Learned estimates of DFT results.

Crystal	Space group	Functional	ZPVE [meV per atom]
Na2AuIr	Cmcm	ML-r2SCAN+rVV10	23
tetragonal Y13Bi2Te6As2	P4_2/m, no. 84	ML-r2SCAN+rVV10	22
monoclinic SrMg2F6	C2/m, no. 12	ML-r2SCAN+U	53
orthorhombic MnC2O6	Pbcn, no. 60	ML-r²SCAN	114
monoclinic AgZnInTe3	Cm, no. 8	ML-r2SCAN+rVV10	21
monoclinic RbKV2O6	C2/c, no. 15	ML-r²SCAN	65
orthorhombic BaLa7As6S2	Pmmm, no. 47	ML-r2SCAN+rVV10	24
triclinic MnWF6	P-1, no. 2	ML-r2SCAN+U	49
trigonal HgCd2Te3	P3m1, no. 156	ML-r2SCAN+rVV10	17
rhombohedral ZnMnO3	R-3, no. 148	ML-r2SCAN+U	72
monoclinic Ga4Te3Se3	Cc, no. 9	ML-r2SCAN+rVV10	26
rhombohedral Cu2HfSnO6	R3, no. 146	ML-r2SCAN+U	63
monoclinic NiGaF5	C2/c, no. 15	ML-r2SCAN+U	56
tetragonal CsAlTe2	I-42d, no. 122	ML-r2SCAN+rVV10	23
Sr3Ca3Lu2Ni14P10	P-3m1	ML-r²SCAN	38
cubic Sr10As2RuSe8O	P2_13, no. 198	ML-r²SCAN	25
U6MnCoO20	P1	ML-r2SCAN+U	59
Sr2MgB6O12	P-1	ML-r²SCAN	110
rhombohedral Be2ZrTiO6	R-3, no. 148	ML-r²SCAN	85
LaScSe2	R3m	ML-r²SCAN	27
CoSe2	C2/m	ML-r²SCAN	33
orthorhombic Ba5Al4In6Se10S10	Cccm, no. 66	ML-r2SCAN+rVV10	32
tetragonal Ag2CdSiSe4	I-42m, no. 121	ML-r2SCAN+rVV10	28
tetragonal KLiPrNbO5	P4/nmm, no. 129	ML-r²SCAN	62
rhombohedral Tl6OsWF14	R3m, no. 160	ML-r2SCAN+U	36
CdUB2O7	Pbcm	ML-r²SCAN	90
monoclinic CaIn2SiSe4	P2/m, no. 10	ML-r2SCAN+rVV10	23
tetragonal BiNiGeO6	P4_2nm, no. 102	ML-r2SCAN+U	69
monoclinic LuZn7I11Br13	P2_1/m, no. 11	ML-r²SCAN	19
trigonal HfAlFe11SbO22	P3m1, no. 156	ML-r2SCAN+U	68
monoclinic Be2Ge2As3P	C2, no. 5	ML-r²SCAN	52
Ge3SnP7	R-3m	ML-r²SCAN	43